Estimates, from a fitted model

Columns: ML-estimated elastic stiffness constant C33 [GPa]; ML-estimated Debye temperature [K]; ML-estimated bulk modulus K [GPa]; ML-estimated polycrystalline shear modulus [GPa]
CuCePt2 | 183, 209, 130, 41.2
FSi2 | 78, 433, 44, 31.8
Rb2RuF6 | 43.2, 221, 24, 12.4